Machine-learning estimates for real and hypothetical materials.

With ML-r2SCAN with hybrid band edges, we obtain for amorphous Al₀.₇Ga₀.₃O₀.₉₁N₀.₃₉ deposited on single-layer WSe₂ (remark: a learned potential made the glass; this method failed a lab check) a conduction band offset (Al₀.₇Ga₀.₃O₀.₉₁N₀.₃₉ relative to WSe₂) of 0.52 eV.

With ML-r2SCAN+rVV10 with HSE06 band edges, we obtain for arsenic replacing selenium (AsSe) in Ag₃SbSe₂S₂ (space group C2) (remark: further charges may be stable) a (0/-1) acceptor level above the valence band of 0.70 eV.

With ML-r2SCAN+rVV10 with HSE06 band edges, we obtain for P63/mmc Os(10-11) on Fm-3m BaF2(110) (remark: this method failed a lab check) a Schottky barrier Φn of 3.28 eV.

With ML-r²SCAN, we obtain for HfCu₂ (space group I4/mmm) (remark: without LO-TO splitting) a highest-frequency Γ mode without LO–TO splitting of 210 1/cm.

With ML-r²SCAN, we obtain for a neutral bismuth vacancy defect (VBi) in Ra₂Bi₂O₅ (space group P2₁/c) (Bi-rich conditions) a ΔEf of 4.67 eV.

Calculations on V(110) on KBr(110) (rock salt structure) with ML-r2SCAN+rVV10 with HSE06 band edges yield a Schottky barrier Φn of 1.06 eV.

Calculations on a neutral S vacancy in Cu2Pu3S7 (space group P63) (S-rich) with ML-r²SCAN yield a ΔEf of 1.64 eV.

Calculations on NaErP₂S₆ (space group P-1) with ML-r²SCAN yield a B0 of 30.6 GPa.

Calculations on CaO(001) (rock salt type) with a Sr(111) overlayer with ML-r2SCAN+rVV10 (remark: this method failed a lab check) yield a work of separation of 0.43 J m⁻².

With ML-r2SCAN+rVV10 with HSE06 band edges, we obtain for P3121 BeF2(10-10) on Pca21 HfO2(100) an Ev(BeF₂) - Ev(HfO₂) of -2.98 eV.

Calculations on the AlAs₀.₅₆₂₅P₀.₄₃₇₅/In₀.₂₅Al₀.₇₅As heterojunction, strained to Al₀.₃₇₅Ga₀.₆₂₅P (001) with ML-HSE06 + spin-orbit coupling (remark: this method failed a lab check) yield an Ev(AlAs₀.₅₆₂₅P₀.₄₃₇₅) - Ev(In₀.₂₅Al₀.₇₅As) of -0.53 eV.

With ML-HSE06, we obtain for Cs₁₀Si₄Te₃ (space group P-42m) a predicted energy gap of 1.76 eV.

With ML-r2SCAN with HSE06 band edges, we obtain for a bismuth-on-tantalum antisite (BiTa) in bismuth tantalate (BiTaO₄) (space group C2/c) (in the growth limit that most favours this defect) (remark: further charges may be stable) a defect formation energy at mid-gap of 0.71 eV.

With ML-r2SCAN+rVV10 with HSE06 band edges, we obtain for a phosphorus vacancy defect (VP) in Sr₂BeBiP (space group P2₁/m) (in the growth limit that most favours this defect) (remark: further charges may be stable) a defect formation energy at mid-gap of 1.02 eV.

With ML-HSE06, we obtain for carbon replacing tellurium (CTe) in Cu₂ZnSiTe₂S₂ (space group C2) (remark: further charges may be stable) a (0/-1) acceptor level above the valence band of 0.17 eV.

Calculations on AlAs0.1875Sb0.8125/In0.5625Ga0.4375As0.6875Sb0.3125 on InP0.75Sb0.25(001) with ML-HSE06 + spin-orbit coupling (remark: this method failed a lab check) yield an Ec(In₀.₅₆₂₅Ga₀.₄₃₇₅As₀.₆₈₇₅Sb₀.₃₁₂₅) - Ec(AlAs₀.₁₈₇₅Sb₀.₈₁₂₅) of -1.04 eV.

With an ML model of a dielectric-dependent hybrid + spin-orbit coupling, we obtain for Sr0.5Ca0.5TiO3/LaScO3 on NdGaO3(001) (remark: this method failed a lab check) an Ev(Sr₀.₅Ca₀.₅TiO₃) - Ev(LaScO₃) of 0.02 eV.

Calculations on AlSc₂Se₆ (space group P-3m1) with ML-r²SCAN yield a formation energy of -1.24 eV atom⁻¹.

Calculations on the (100) surface of Ag2GaReO6 (space group P21/c) with ML-r²SCAN yield a VBM depth below vacuum of 6.06 eV.

Calculations on Sm₂Ir₃Rh₅ (space group Ibam) with ML-r²SCAN yield a ρ(300 K) of 93 μΩ·cm.

With ML-HSE06, we obtain for Na₃EuI₆ (space group R3) a predicted energy gap of 0.59 eV.

With ML-r²SCAN, we obtain for CaHfTeO₆ (space group P-31c) (T/K = 300) an isotopically pure lattice thermal conductivity of 6.4 W m-1 K-1.

With ML-r2SCAN+rVV10, we obtain for BaAgAu₂P₅ (space group Pm) a predicted energy gap of 0.05 eV.

Calculations on Rb2TeBr6 (space group P21/c) with ML-r2SCAN+rVV10 yield an effective mass of holes of 2.28 mₑ.